formula & space group & method & remark & result \\
\hline
VNb11 & #221 & ML-r²SCAN & - & unscreened plasma energy of free electrons 6.7 eV \\
Y3F7Ga2 & #166 & ML-r²SCAN & - & cohesive energy 5.4 eV/atom \\
Pb(111) on PbWO4(101) (scheelite structure) & - & ML-r²SCAN+rVV10 & this method failed a lab check & contact angle 104 degrees \\
MgTi2N3 & #164 & ML-r²SCAN & probably metallic, and in good metals electrons carry most of the heat & minimum lattice thermal conductivity 2.8 W/(m K) \\